Neural-network predictions for possibly hypothetical materials.

We ran ML-r²SCAN+rVV10 with HSE06 band edges on Fm-3m BaS(100) on Pnnm OsAs2(001), fit 2 and found that its valence band step from OsAs₂ to BaS is -1.5 eV. We ran ML-r²SCAN+rVV10 with HSE06 band edges on RbSmS₂(10-14) covered by BaMg₂As₂(0001) (remark: 4f levels left out) and found that its valence band step from RbSmS₂ to BaMg₂As₂ is 1.5 eV. We ran ML-r²SCAN+rVV10 with HSE06 band edges on I-42d AgInSe2(110) on Fm-3m BaTe(100) and found that its valence band step from BaTe to AgInSe₂ is 0.0 eV. We ran ML-r²SCAN+rVV10 with HSE06 band edges on SiO₂(110) [I-42d] covered by TbN(100) (remark: 4f levels left out) and found that its valence band step from SiO₂ to TbN is 3.8 eV. We ran ML-r²SCAN+rVV10 with HSE06 band edges on F-43m CuCl(110) on Fm-3m TmN(100) (remark: 4f levels left out) and found that its valence band step from TmN to CuCl is -0.4 eV. When InF₃(10-11) covered by Na₃As(10-11) is calculated with ML-r²SCAN+rVV10 with HSE06 band edges, the valence band step from InF₃ to Na₃As is 5.9 eV. We ran ML-r²SCAN+rVV10 with HSE06 band edges on Bi₂MoO₆(110) covered by ε-GaSe(0001) and found that its valence band step from Bi₂MoO₆ to GaSe is 1.4 eV. When CuBSe₂(101) covered by NaF(100) is calculated with ML-r²SCAN+rVV10 with HSE06 band edges, the valence band step from CuBSe₂ to NaF is -4.4 eV. When P-31m SrSb2O6(10-12) on P21/c HfO2(111) is calculated with ML-r²SCAN+rVV10 with HSE06 band edges, the valence band step from HfO₂ to SrSb₂O₆ is -1.0 eV. When DyNiSb(110) covered by BaSe(100) is calculated with ML-r²SCAN+rVV10 with HSE06 band edges (remark: 4f levels left out), the valence band step from DyNiSb to BaSe is -2.3 eV. When NaBr(100) covered by MgCN₂(01-12) is calculated with ML-r²SCAN+rVV10 with HSE06 band edges, the valence band step from NaBr to MgCN₂ is 0.7 eV. When SrTiO₃(100) covered by RbCaF₃(110) is calculated with ML-r²SCAN+rVV10 with HSE06 band edges, the valence band step from SrTiO₃ to RbCaF₃ is -2.9 eV. When P-3m1 MgI2(01-11) on F-43m ErNiSb(100) is calculated with ML-r²SCAN+rVV10 with HSE06 band edges (remark: 4f levels left out), the valence band step from ErNiSb to MgI₂ is -3.0 eV. We ran ML-r²SCAN+rVV10 with HSE06 band edges on BaO(100) covered by KN₃(001) and found that its valence band step from BaO to KN₃ is -2.4 eV. We ran ML-r²SCAN+rVV10 with HSE06 band edges on NaCl(110) covered by AgAuF₄(110) and found that its valence band step from NaCl to AgAuF₄ is 0.5 eV. When P63/mmc ScAl3C3(0001) on P63/mmc GaSe(0001) is calculated with ML-r²SCAN+rVV10 with HSE06 band edges, the valence band step from GaSe to ScAl₃C₃ is 1.7 eV. When Bi₂O₂Se(101) covered by cubic GeTe(110) is calculated with ML-r²SCAN+rVV10 with HSE06 band edges, the valence band step from Bi₂O₂Se to GeTe is 1.4 eV. When CdCN₂(01-12) covered by Ca₃WO₆(010), fit 2 is calculated with ML-r²SCAN+rVV10 with HSE06 band edges, the valence band step from CdCN₂ to Ca₃WO₆ is -1.6 eV. When tetragonal HfO₂(001) covered by GaP(111)B is calculated with ML-r²SCAN+rVV10 with HSE06 band edges, the valence band step from HfO₂ to GaP is 4.0 eV. We ran ML-r²SCAN+rVV10 with HSE06 band edges on InSb(111)A covered by Rb₂HgO₂(001) and found that its valence band step from InSb to Rb₂HgO₂ is -1.0 eV. When Pnma NaMgF3(010) on P63/mmc WSe2(0001), fit 2 is calculated with ML-r²SCAN+rVV10 with HSE06 band edges, the valence band step from WSe₂ to NaMgF₃ is -4.5 eV. We ran ML-r²SCAN+rVV10 with HSE06 band edges on AlAs(110) covered by RuSb₂(110) and found that its valence band step from AlAs to RuSb₂ is 0.3 eV. When Sc₄C₃(110) covered by GeSe(100) is calculated with ML-r²SCAN+rVV10 with HSE06 band edges, the valence band step from Sc₄C₃ to GeSe is -0.8 eV. We ran ML-r²SCAN+rVV10 with HSE06 band edges on SnTe(100) covered by SnF₄(001) and found that its valence band step from SnTe to SnF₄ is -5.8 eV.